These calculated values have been blurred a little, so none is exact

- HfO2 (Pca21), Al on Hf's site next to Ta on Hf's site: approximate DFT-HSE06 (remark: some electrons of Al_Hf–Ta_Hf(-3) may be the host's own) pair binding energy ((Al(Hf)-Ta(Hf))³⁻ formed from Al(Hf)¹⁻ + Ta(Hf)²⁻, positive means attraction) -0.02 eV
- AlN, substitutional Ca on the Al site adjacent to substitutional Si on the Al site: approximate DFT-HSE06 pair binding energy ((Ca(Al)-Si(Al))²⁺ formed from Ca(Al)¹⁺ + Si(Al)¹⁺, positive means attraction) -0.49 eV
- 4H-SiC, substitutional Ge on the Si site adjacent to substitutional S on the C site: approximate DFT-HSE06 pair binding energy (EF at the CBM, positive means attraction) 0.1 eV
- low quartz (SiO2), substitutional Al on the Si site adjacent to substitutional Mg on the Si site: approximate DFT-HSE06 (remark: the host may rearrange around Al_Si–Mg_Si(+2); the host may rearrange around Mg_Si(+1); a lower state of Mg_Si(+1) may be missing) pair binding energy (EF at the VBM, positive means attraction) 1.54 eV